Surrogate-model predictions

formula; method; remark; result
Pm-3m NiAl(111) on F-43m GaP(111)A; estimated r²SCAN+rVV10; this method failed a lab check: work of separation; work of separation (WoS) 3.11 J m-2
hexagonal Ti(10-10) grown on half-Heusler YPtSb(100); estimated r²SCAN+rVV10; this method failed a lab check: work of separation; work of separation (WoS) 3.23 J m-2
α-V₂C(110) grown on hexagonal TaS₂(0001); estimated r²SCAN+rVV10; -; work of separation (WoS) 3.09 J m-2
cubic ScPt₃(110) grown on monoclinic Sr₂Ru₃O₁₀(10-1); estimated r²SCAN+rVV10; -; work of separation (WoS) 3.69 J m-2
B2 TbMg(100) grown on rock-salt ThP(100); estimated r²SCAN+rVV10; -; work of separation (WoS) 1.85 J m-2
orthorhombic perovskite NaMgF₃(010) grown on rhombohedral MgCN₂(01-12); estimated r²SCAN+rVV10; -; work of separation (WoS) 0.82 J m-2
CuAu(101) on Ta2Si(101) (CuAl2 structure); estimated r²SCAN+rVV10; this method has passed no lab check, and failed one on pairs that react; interfacial cleavage energy 3.3 J m-2
fcc Pd(111) grown on monoclinic ZnSiO₃(010); estimated r²SCAN+rVV10; this method failed a lab check: work of separation; work of separation (WoS) 0.84 J m-2